Estimated by a model fitted to DFT

| crystal | theory | remark | separation work [J/m²] |
|---|---|---|---|
| hexagonal Be(0001) deposited on orthorhombic PdF4(110) | ML-predicted r2SCAN+rVV10 | this method failed a lab check: work of separation | 5.38 |
| Pm-3m ErMg(100) on Fm-3m LiF(100) | ML-predicted r2SCAN+rVV10 | this method failed a lab check: work of separation | 0.53 |
| cubic YZn(111) deposited on hexagonal ZrNi3(10-10) | ML-predicted r2SCAN+rVV10 | - | 3.49 |
| cubic CaF2(110) deposited on mullite-type Bi2Al4O9(010) | ML-predicted r2SCAN+rVV10 | - | 0.48 |
| Pmc21 AlGaN2(100) [wurtzite (11-20)] on Fm-3m Li2O(111) | ML-predicted r2SCAN+rVV10 | - | 1.33 |
| orthorhombic Rb2Se3(110) deposited on cubic BaF2(111) | ML-predicted r2SCAN+rVV10 | - | 0.27 |
| hexagonal Zr5Si3(0001) deposited on cubic CaF2(111) | ML-predicted r2SCAN+rVV10 | this method failed a lab check: work of separation | 0.88 |
| hexagonal HfB2(0001) deposited on cubic NaF(100) | ML-predicted r2SCAN+rVV10 | this method failed a lab check: work of separation | 0.66 |
| P213 RuSi(100) on Pm-3m Ca3BiN(110) | ML-predicted r2SCAN+rVV10 | - | 1.64 |
| hexagonal Dy(0001) deposited on tetragonal Nb5Te4(110) | ML-predicted r2SCAN+rVV10 | - | 1.89 |
| cubic GaAs(110) deposited on rhombohedral KLuS2(0001) | ML-predicted r2SCAN+rVV10 | - | 0.26 |
| tetragonal BaS3(100) deposited on rhombohedral TlBiS2(0001) | ML-predicted r2SCAN+rVV10 | - | 0.46 |
| cubic TbHg(111) deposited on cubic Sc3InN(110) | ML-predicted r2SCAN+rVV10 | - | 2.47 |
| cubic FeCo(110) deposited on orthorhombic Ag2BaSnS4(001) | ML-predicted r2SCAN+rVV10 | this method failed a lab check: work of separation | 1.83 |
| cubic Rb2Te(110) deposited on orthorhombic ScAlN2(010) [wurtzite (10-10)] | ML-predicted r2SCAN+rVV10 | - | 0.82 |
| R-3m Sb(0001) on P4/mmm NbIr(101) | ML-predicted r2SCAN+rVV10 | - | 1.67 |